Compound  Symmetry  Case  Method  Remark  Result
AmMg4Sc2Mn2Cu8  P4/mmm  -  ML-r2SCAN  -  plasma frequency 3.9 eV
AlGaMgSe2Te2  P1, triclinic  -  ML-r2SCAN+rVV10  -  electron effective mass 0.4 electron masses
amorphous 81La2O3·14P2O5·5Al2O3  -  -  ML-r2SCAN with HSE06's shift  a learned potential made the glass; this method failed a lab check  predicted Tauc gap 5.2 eV
Y6Pb2N  Fm-3m  neutral N vacancy, N-rich  ML-r2SCAN  -  formation energy 3.6 eV
C4H8LuNO8  P21  -  ML-r2SCAN+rVV10  -  hole mass 8 m_e
CrTaW2  F-43m, cubic  -  ML-r2SCAN  -  predicted band gap 0.0 eV
Ga0.5625In0.4375As/Zn0.625Hg0.375S heterojunction (substrate: GaSb(001))  -  -  ML-HSE06 + spin-orbit coupling  this method failed a lab check  hole barrier from the first layer into the second 0.7 eV
SiS  R3m  -  ML-r2SCAN+rVV10  -  electron effective mass 0.3 electron masses
face-centered tetragonal indium metal  -  single aluminum impurity atom  ML-r2SCAN  -  heat of solution from its element 0.6 eV
Zr(10-11) (P63/mmc) on an Y2Si2O7(110) (C2/m) substrate  -  -  ML-r2SCAN+rVV10 with HSE06 band edges  this method failed a lab check  electron barrier 1.4 eV
CaCuNiO4  Pnma, orthorhombic  -  ML-r2SCAN+rVV10  -  formation energy -1.6 eV per atom
monolayer GaS on As(0001)  -  -  ML-r2SCAN+rVV10 with HSE06 band edges  this method failed a lab check  electron barrier 0.8 eV